| compound | space group | functional | estimated VBM–CBM gap [eV] |
|---|---|---|---|
| Pt15OsO32 | P1 | ML-HSE06 | 1.43 |
| Ca12Cr4Si4Pd12O47 | P-1 | ML-HSE06 | 0.67 |
| SrCo2(PO4)2 | P-3 | ML-HSE06 | 5.04 |
| CaGeP2 | Imma | ML-HSE06 | 0.00 |